Estimated by a model fitted to DFT

| Crystal | Theory | Remark | Work of separation [J/m²] |
|---|---|---|---|
| P4/mmm TaRu(111) on P4/mbm Ta3B2(111) | surrogate r2SCAN+rVV10 | - | 4.8 |
| film of rhombohedral LaCuO₃(011̄2) on cubic Cu₃NbSe₄(100) | surrogate r2SCAN+rVV10 | this method failed a lab check: work of separation | 1.09 |
| film of orthorhombic ScSi(001) on cubic Ac(111) | surrogate r2SCAN+rVV10 | - | 1.8 |
| F-43m CdSe(110) on R-3c NdAlO3(10-14) | surrogate r2SCAN+rVV10 | - | 0.68 |
| film of rhombohedral Bi(011̄5) on rhombohedral Ni₃C(011̄2) | surrogate r2SCAN+rVV10 | - | 2.37 |
| Sb(0001) coating on B-terminated YB₂(0001) | surrogate r2SCAN+rVV10 | this method has passed no lab check, and failed one on pairs that react | 1.53 |
| CuZn(110) coating on zinc blende-type BN(110) | surrogate r2SCAN+rVV10 | this method failed its lab check | 1.07 |
| P213 FeSi(110) on P21/m HfS3(001) | surrogate r2SCAN+rVV10 | - | 0.97 |
| film of hexagonal MoN(101̄0) on hexagonal WN(101̄0) | surrogate r2SCAN+rVV10 | - | 3.09 |
| film of cubic Fe₃O₄(110) on cubic ZnAl₂O₄(110) | surrogate r2SCAN+rVV10 | this method failed a lab check: work of separation | 4.11 |
| Nb(110) on NbN(001) (rock salt structure) | surrogate r2SCAN+rVV10 | this method has passed no lab check, and failed one on pairs that react | 3.09 |
| film of cubic TbAs(100) on cubic LuPd(100) | surrogate r2SCAN+rVV10 | - | 2.05 |
| film of monoclinic SrBiO₃(101̄) on orthorhombic SiB₃(010) | surrogate r2SCAN+rVV10 | - | 3.14 |
| Fm-3m ThN(100) on I4/mcm W5Si3(110) | surrogate r2SCAN+rVV10 | - | 2.47 |
| film of cubic LaRh₂(111) on cubic TbMg(110) | surrogate r2SCAN+rVV10 | - | 2.15 |
| Fm-3m Li2Te(111) on R-3m YOF(0001) | surrogate r2SCAN+rVV10 | - | 0.37 |
| film of hexagonal SrAg₅(0001) on tetragonal Mo₂N(101) | surrogate r2SCAN+rVV10 | - | 2.7 |
| film of cubic RuAl(110) on orthorhombic Sr₃GeO(100) | surrogate r2SCAN+rVV10 | this method failed a lab check: work of separation | 1.37 |
| Ni(111) on TiSi2(010) (C49 structure) | surrogate r2SCAN+rVV10 | this method has passed no lab check, and failed one on pairs that react | 4.3 |
| F-43m BAs(111)B on P63/mmc MoTe2(0001) | surrogate r2SCAN+rVV10 | - | 0.44 |
| film of cubic YSe(100) on cubic Fe₃Si(110) | surrogate r2SCAN+rVV10 | - | 1.71 |
| Aem2 Ta3S2(010) on I4/m Zr5Te4(110) | surrogate r2SCAN+rVV10 | - | 0.8 |
| film of hexagonal Hf(101̄0) on cubic ThN(100) | surrogate r2SCAN+rVV10 | - | 2.56 |
| film of cubic CuI(100) on hexagonal InN(112̄0) | surrogate r2SCAN+rVV10 | - | 0.99 |